A fitted model's guesses for possibly hypothetical materials (not simulated directly)

When Ti0.84Ta0.16O2.08 glass is calculated with ML-r2SCAN+rVV10 (remark: a learned potential made the glass), the E_form is -3.25 eV atom⁻¹.